Properties predicted by machine learning for possibly hypothetical materials (not calculations)

With ML-r2SCAN meta-GGA, we obtain for Sr4HfMg5 (space group P4/mmm) a unscreened plasma energy of free electrons of 3.3 eV.

Calculations on the Cr-Ni-Mo compound Cr2Ni3Mo15 (space group P63/m, hexagonal) with ML-r2SCAN meta-GGA yield a unscreened plasma energy of free electrons of 3.6 eV.

Calculations on the Fe-Co-Ga compound FeCoGa4 (space group I4/mmm, tetragonal) with ML-r2SCAN meta-GGA yield a unscreened plasma energy of free electrons of 3.3 eV.

With ML-r2SCAN meta-GGA, we obtain for strontium rhodium zinc germanide (SrRhZnGe) (space group R3m, rhombohedral) a unscreened plasma energy of free electrons of 4.6 eV.

With ML-r2SCAN meta-GGA, we obtain for the Mn-Ni-Pt-Al compound MnNiPtAl (space group I-4m2, tetragonal) a unscreened plasma energy of free electrons of 6.3 eV.

Calculations on the La-Pt-Zn compound La2PtZn3 (space group Fmmm, orthorhombic) with ML-r2SCAN meta-GGA yield a unscreened plasma energy of free electrons of 3.8 eV.

Calculations on the Zr-Rh-Pt-Ga compound Zr3Rh2PtGa3 (space group P-62m, hexagonal) with ML-r2SCAN meta-GGA yield a unscreened plasma energy of free electrons of 3.2 eV.

Calculations on AsFe12Ga4Sb36Sr (space group Cm, monoclinic) with ML-r2SCAN meta-GGA yield a unscreened plasma energy of free electrons of 1.5 eV.